Neural-network predictions for real and hypothetical materials.

compound  symmetry  theory  static relative permittivity
Pb₃O₂(SO₃)  Cmc2₁  ML-r²SCAN and r²SCAN+rVV10  20.2
LiSb₂(PO₄)₃  P2₁/c  ML-r2SCAN meta-GGA  11.9
Ba2Ta2O7  P31m  ML-HSE06 hybrid DFT  45.8
Si2N3H  Immm  ML-r²SCANh  7.6
ScTi₂GaSb₂O₁₂  Cmcm  ML-r2SCAN meta-GGA  27.2
ScGa₃O₆ (scandium gallium oxide)  P2/m  ML-r2SCAN meta-GGA  12.9
Al₂SSe₂  I4₁md  ML-r²SCAN and r²SCAN+rVV10  6.53
CdScFeS₄ (cadmium scandium iron sulfide)  Imma  ML-r2SCAN meta-GGA  20.1
TlOsO₆ (thallium osmium oxide)  R3̄  ML-r²SCAN and HSE06  25.7
CaMgCl₄ (calcium magnesium chloride)  P3̄m1  ML-r²SCAN and r²SCAN+rVV10  5.27
Zn₂SnS₄ (zinc tin sulfide)  P4̄2m  ML-r2SCAN meta-GGA  9.2
BaBi₃O₄SeI  Pmn2₁  ML-r2SCAN meta-GGA  36.2
Ba10(AsO4)6Se  P-3  ML-r2SCAN meta-GGA  13.7
YHfTaO₆ (yttrium hafnium tantalum oxide)  P312  ML-r2SCAN meta-GGA  23.1
SrGaAsO  P6₃mc  ML-r2SCAN meta-GGA  12.2
SrCrF₆ (strontium chromium fluoride)  Fm3̄m  ML-r²SCAN+U and HSE06  5.23